To the reader: each result here is what a machine-learned model estimates the named functional would give, not a calculation or measurement. Some random noise has been added.

For Ag(111) in contact with rock salt-type TiN(001) across an interface containing 3/4 ML of N (remark: not checked against measurements), the ML-estimated r2SCAN relaxed work of separation (cost per unit area of detaching the film, with the impurity on the more favourable face) is 0.0 J/m2.
With ML-estimated HSE06, the trap binding energy (last interstitial only, all species neutral, positive if trapped) for a single H interstitial attached to a vacancy with four Bi on neighbouring lattice sites in Si (Fd-3m) is 0.81 eV.
When the nearest-neighbour configuration of a single Sb atom replacing O and the Fe-on-Al substitution in θ-Al2O3 is treated with ML-estimated HSE06, the binding energy (separated minus paired, all defects neutral) is 0.9 eV.
The ML-estimated HSE06 data give the binding energy (energy released when two neutral defects form a neutral pair) for a single Ag interstitial directly beside Te on the O sublattice in wurtzite BeO as 0.3 eV.
